# Values estimated by a neural network for known or invented materials (not first-principles results)

Within ML-r2SCAN, Ca6Ni2Pd intermetallic [Immm] is found to have an imaginary part of the dielectric constant due to interband transitions at 5 eV of 2.69.
AsBiORu [P4/nmm] was studied in ML-r2SCAN, where its imaginary part of the dielectric constant due to interband transitions at 5 eV equals 8.37.